ML estimates for materials that may not exist (not first-principles results).

Calculations on Rh(111) on YTaO4(010) (M′-fergusonite structure) with ML-r2SCAN+rVV10 with HSE06 band edges yield an n-type Schottky barrier height of 1.51 eV.